Estimates, from a fitted model

For each compound: ML-estimated energy gap [eV]; ML-estimated formation energy [eV per atom]; ML-estimated bulk modulus [gigapascals]; ML-estimated thermal conductivity κ [W m⁻¹ K⁻¹]; ML-estimated shear modulus [GPa]
Rb2GeCl6 3.97, -1.66, 13.2, 0.91, 6.8
Cs1.94K0.06P2PdSe6 1.64, -0.70, 14.0, 0.70, 6.9
Pr0.01Nd0.99CuMgSe3 (P21/m) 1.82, -1.45, 56, 1.13, 30.1
Ag2.05Mn0.9604P0.0196Sn0.99Se4 1.29, -0.41, 45.2, 0.64, 13.2
AgZn2BBr2O3 4.16, -1.59, 36.1, 1.42, 12.9
MgH6Ti4O6 1.22, -1.89, 113, 3.12, 59
Sr-Eu-Mg-Bi compound Sr0.1Eu0.9Mg2Bi2 0.29, -0.71, 34.6, 3.39, 23.7
BaScAgS3 (barium scandium silver sulfide) 2.24, -1.79, 60, 1.10, 32.6